Ir3Co4 (P-1) | ML-r2SCAN | resistivity–mean free path product along the best axis 8 ×10⁻¹⁶ Ω m²
Sc2Ru3Se (R-3m) | ML-r2SCAN | R at λ = 550 nm 63 %
Sr2GeSiAs4 (C2) | ML-r2SCAN shifted to the HSE06 gap | α_direct at λ = 589 nm 6 per μm
Pb2CuNi (P-3m1) | ML-r2SCAN | ρ·λ 11 ×10⁻¹⁶ Ω m²
Pd2MoV (P4/mmm) | ML-r2SCAN | interband ε2 at 5 eV 7.9
Ni4Si3As (I-4m2) | ML-r2SCAN | ħω_p (intraband, unscreened) 4.9 eV
ZnGdKSe3 (P1) | ML-r2SCAN+rVV10 and HSE06 | high-frequency polarizability α∞ 23 Å³ per formula unit
C8H20AgTlF5N (P-1) | ML-HSE06 | estimated smallest direct gap including spin–orbit coupling (SOC) 5.0 eV
orthorhombic strontium monouranate | ML-r2SCAN | energy separation to the next conduction band 0.0 eV
P63/mmc Cd(0001) on Fddd Ag2SO4(011) | ML-r2SCAN+rVV10 with HSE06 band edges (remark: this method failed a lab check) | p-type Schottky barrier height 2.0 eV
NbZnLaRaO6 (P1) | ML-r2SCAN | highest longitudinal piezoelectric constant e 1.9 C/m2
IrOs2 (Cmcm) | ML-r2SCAN | density 19 g/cm3
SrCuSn (I4/mmm) | ML-r2SCAN | absorptive part ε2 of the interband dielectric function averaged from 800 to 2500 nm 16
Co3Nb2Mn3Ti4 (P3m1) | ML-r2SCAN | RMS Fermi velocity 2.0 ×10⁵ m/s
ReZrN2 (Pnma) | ML-r2SCAN | R at λ = 450 nm 43 %
GdOHSe (P2_1/m) | ML-r2SCAN + SOC | magnitude of the conduction-band spin splitting 0 meV